Provenance: each value below was estimated by a machine-learned model emulating the named method, and none was calculated or measured. Some random noise has been added.

According to ML-estimated r2SCAN, the interfacial dopant segregation energy for the Gd3Si5/Ge(111) heterointerface hosting interstitial Na (remark: an idealized interface) equals -0.78 eV.
Note that the ML-estimated r2SCAN best-site segregation energy for substitutional As at the ScSi/SiGe(110) interface (remark: an idealized interface) is -1.60 eV.
The interface segregation energy for Se substituting for Si at the junction of ZrC and Si(111) (remark: an idealized interface), according to ML-estimated r2SCAN, is -3.2 eV.
Evaluating the interface segregation energy for one Zr atom in an interstitial position at the interface that SiGe(001) forms with LaTe (remark: an idealized interface) with ML-estimated r2SCAN gives -1.69 eV.
Estimated segregation energy (final minus initial energy as the dopant leaves the semiconductor interior for the best interface site) for an interstitial Fe atom in the interfacial region of WSi2/SiGe(001) (remark: an idealized interface) (ML-estimated r2SCAN): -2.1 eV.
